Values estimated by a neural network (not calculations).

Cd2SiS4 [No. 151] by ML-r2SCAN and r2SCAN+rVV10 -> static dielectric constant ε_0 10
Sc2MnGeSi [No. 12] by ML-r2SCAN meta-GGA -> heat of formation -0.8 eV/atom
CoAlB [P4/nmm], B and Al on each other's sites, charge: 0 by ML-r2SCAN meta-GGA -> formation energy of a pair of neighbouring anti-site defects 3.6 eV
MnFeOSe [Pnma], at 300 K by ML-r2SCAN meta-GGA -> κ_L (isotopically pure) 3 W m⁻¹ K⁻¹